formula & space group & case & functional & remark & result \\
\hline
WMg$_{3}$O$_{6}$ & R-3 & hydrogen interstitial ($\mathrm{H_{i}}$), in the growth that favours it most & ML-r2SCAN with HSE06 band edges & further charges may be stable & defect formation energy at mid-gap 0.02 eV \\
Cs$_{2}$GeTe$_{3}$O$_{12}$ & R-3m & cesium vacancy defect ($\mathrm{Vac_{Cs}}$) & an ML model of the study of a defect (r2SCAN, against HSE06's band edges, with one trapped carrier's self-interaction removed) & further charges may be stable & ΔH$_{f}$ of the defect at E$_{F}$ = E$_{VBM}$ + E$_{g}$/2 in its most favorable growth limit 2.27 eV \\
AgBSe$_{2}$ & I-42d & - & ML-r²SCAN & - & low-frequency dielectric constant 10.1 \\
Ba$_{4}$ZnSi$_{2}$N$_{6}$ & No. 26 & K incorporated on the Zn sublattice, under the most favorable growth conditions for the defect & ML-r2SCAN with HSE06 band edges & further charges may be stable & defect formation energy at mid-gap 2.28 eV \\
Pm$_{32}$PN$_{31}$ & Cm & - & ML-DD-RSH-CAM & 4f levels left out & predicted energy gap 0.85 eV \\
AlPa$_{3}$K$_{6}$Br$_{6}$Cl$_{14}$ & I4/mmm & - & ML-r2SCAN+rVV10 & - & predicted energy gap 0.56 eV \\
NiCsBr$_{3}$ & P6$_{3}$/mmc & - & ML-r2SCAN+U+rVV10 & - & average electron effective mass 8.7 mₑ \\
CdCa$_{2}$O$_{2}$Cl$_{2}$ & C2/m & - & ML-r²SCAN & - & E$_{f}$ -2.50 eV atom⁻¹ \\
ZnO(000-1)/IrSi interface & - & - & ML-r2SCAN with HSE06 band edges & this method failed a lab check & barrier height Φ$_{Bn}$ 0.21 eV \\
amorphous Ti61Si24La15 oxide & - & - & ML-r2SCAN+rVV10 & a learned potential made the glass & formation energy E$_{f}$ -3.31 eV atom⁻¹ \\
amorphous Te-Si-As-Ga-Se (27 at.% Si, 24 at.% As, 6 at.% Ga and 6 at.% Se, balance Te) & - & - & ML-r2SCAN+D3 & a learned potential made the glass & energy of formation -0.01 eV atom⁻¹ \\
P-43m Cu3NbSe4(100) on Pm-3m ZrRh3(100) & - & - & ML-r2SCAN+rVV10 & this method failed a lab check & W$_{sep}$ 2.22 J m-2 \\
LiTaO$_{3}$(10−10) covered by Sb(0001) & - & - & ML-r2SCAN+rVV10 & this method failed a lab check & W$_{sep}$ 0.29 J m-2 \\
P63/mmc WB2(0001) on P42/mnm MgF2(110) & - & - & ML-r2SCAN+rVV10 with HSE06 band edges & this method failed a lab check & barrier height Φ$_{Bn}$ 2.68 eV \\
ferroelectric orthorhombic ZrO$_{2}$(100) with a MgI$_{2}$(0001) overlayer & - & - & ML-r2SCAN+rVV10 with HSE06 band edges & - & valence band offset (MgI$_{2}$ relative to ZrO$_{2}$) 1.54 eV \\
Mg2Co2Al & P4/mbm & (110) surface & ML-r²SCAN & - & work function Φ 3.69 eV \\